Estimated by a model fitted to DFT

I41/amd Mo2N(001) on I4/mcm TiSb2(110) by ML-r2SCAN+rVV10 -> ideal work of separation 2.33 J/m²
Bi(0001)/SrIn<sub>2</sub>P<sub>2</sub>(0001) by ML-r2SCAN+rVV10 (remark: this method failed a lab check: work of separation) -> ideal work of separation 1.18 J/m²
MgCN<sub>2</sub>(01-12)/SrCaSi(001) by ML-r2SCAN+rVV10 -> ideal work of separation 0.67 J/m²
MnGa(001)/HoHg(100) by ML-r2SCAN+rVV10 -> ideal work of separation 2.76 J/m²